Surrogate-model predictions

tetragonal Ta3B2(100) deposited on cubic YPd3(110) by estimated r2SCAN+rVV10 → work of separation W_sep 3.92 J/m²
Fm-3m DyH2(111) on P63/mmc Sc2O2S(0001) by estimated r2SCAN+rVV10 (remark: this method failed a lab check: work of separation) → work of separation W_sep 1.7 J/m²
cubic CoSi2(110) deposited on cubic InP(110) by estimated r2SCAN+rVV10 (remark: this method failed a lab check: work of separation) → work of separation W_sep 1.52 J/m²
Im-3m Ta(110) on Pmn21 Cu2ZnSiS4(110) by estimated r2SCAN+rVV10 (remark: this method failed a lab check: work of separation) → work of separation W_sep 2.13 J/m²